Machine-learning estimates, not calculations

{"compound": "4H-SiC", "system": "Ga_C-Sb_C pair", "method": "ML-HSE06", "charge-neutral pair binding energy [eV]": 2.3}
{"compound": "diamond", "system": "nearest-neighbor pair of interstitial Mn and substitutional Ge on the C sublattice", "method": "estimated HSE06", "fixed-charge binding energy for Ge_C(0) + Mn_i(0) → Ge_C–Mn_i(0) [eV]": 0.57}
{"compound": "silicon", "system": "Bi on Si's site next to interstitial Cr", "method": "surrogate HSE06", "Fermi-level-dependent binding energy at mid-gap [eV]": -0.27}
{"compound": "wurtzite GaN", "system": "interstitial Mn beside a F interstitial", "method": "estimated HSE06", "complex binding energy with E_F at mid-gap [eV]": 1.47}
{"compound": "cubic InP", "space_group": "F-43m", "system": "Al on In's site next to C on P's site", "method": "surrogate HSE06", "binding energy of the neutral pair [eV]": -0.08}
{"compound": "bixbyite In2O3", "system": "Ta_In-Mn_i pair", "method": "ML-predicted HSE06", "neutral binding energy [eV]": 0.11}
{"compound": "hexagonal BN", "system": "Ag on the B site next to B replacing a N atom", "method": "ML-estimated HSE06", "association energy for Ag_B(+1) + B_N(+1) → Ag_B–B_N(+2) [eV]": 5.11}
{"compound": "bixbyite Sc2O3", "system": "Al on the Sc sublattice with Li at a site normally held by Sc as its nearest neighbour", "method": "surrogate HSE06", "defect-pair binding energy for Al_Sc(0) + Li_Sc(0) → Al_Sc–Li_Sc(0) [eV]": 0.76}
{"compound": "monoclinic HfO2", "space_group": "P21/c", "system": "nearest-neighbour configuration of one P atom in place of a host O atom and Sr substituting for Hf", "method": "estimated HSE06", "stabilization energy of the pair in P_O(+1) + Sr_Hf(-2) → P_O–Sr_Hf(-1) [eV]": 1.18}
{"compound": "monoclinic ZrO2", "space_group": "P21/c", "system": "Si_Zr substitutional defect paired with interstitial Be at nearest-neighbour distance", "method": "ML-predicted HSE06", "pair binding energy (Si_Zr(0) + Be_i(0) → Si_Zr–Be_i(0)) [eV]": 1.73}
{"compound": "zinc-blende GaAs", "space_group": "F-43m", "system": "complex of Be replacing a Ga atom and Hf replacing a Ga atom", "method": "ML-estimated HSE06", "binding energy (positive if they attract) (Fermi level at the conduction band's bottom) [eV]": 0.32}
{"compound": "crystalline InGaZnO4, with Ga and Zn ordered in rows", "system": "Mg_Ga-Sb_Zn complex", "method": "ML-predicted HSE06", "binding energy (positive if they attract) (Mg_Ga(-1) + Sb_Zn(+1) → Mg_Ga–Sb_Zn(0)) [eV]": 0.46}
{"compound": "rock-salt MgO", "system": "one Zr atom in place of a host Mg atom paired with an interstitial Na atom at nearest-neighbour distance", "method": "estimated HSE06", "complex binding energy with E_F at the valence band's top [eV]": -0.85}
{"compound": "anatase TiO2", "space_group": "I41/amd", "system": "Ga on O's site next to Hf on Ti's site", "method": "estimated HSE06", "pair binding energy for a Fermi level at mid-gap [eV]": 0.01}
{"compound": "bulk 2H-MoS2", "system": "substitutional Ca on the Mo site with an interstitial Na atom as its nearest neighbour", "method": "ML-predicted HSE06", "equilibrium binding energy at the valence band's top [eV]": 0.42}
{"compound": "HfZrO4", "space_group": "Pc", "system": "In_Hf substitution next to lanthanum substituting for zirconium, an ordered alloy", "method": "estimated HSE06", "defect-pair binding energy for In_Hf(-1) + La_Zr(-1) → In_Hf–La_Zr(-2) [eV]": -0.08}